ML-r²SCAN+rVV10 with HSE06 band edges gives HfS2 (0001) (P-3m1) with a Cr2AlC (0001) (P6_3/mmc) overlayer (remark: this method failed a lab check) an n-type SBH of 0.2 eV.
ML-r²SCAN+rVV10 with HSE06 band edges predicts that ZnAl2O4 (100) (Fd-3m) with a TiC (100) (Fm-3m) overlayer (remark: this method failed a lab check) has an n-type SBH of 2.6 eV.
ML-r²SCAN+rVV10 with HSE06 band edges gives P63/mmc AlTi4N3(0001) on P-3m1 MgCl2(0001) (remark: this method failed a lab check) an n-type SBH of 1.6 eV.
ML-r²SCAN+rVV10 with HSE06 band edges gives Bi2O2Se (103) (I4/mmm) with a Cu2SnTe3 (121) (Imm2) overlayer (remark: this method failed a lab check) an n-type SBH of -0.4 eV.